Estimates, from a fitted model

Each compound, then its ML-estimated band gap energy [electron volts]
LiCdSbSe3 | 1.52
CuPbSF | 1.84
KCd4In5Se12 | 1.70
H5Gd(MoO4)4 | 3.62
BaNb2As2O11 | 3.37
Eu2Zn0.99Pd0.01Ge2S6O | 2.34
Cu2SiSe2S [C2/m] | 1.95
Hg4P2I3 | 1.76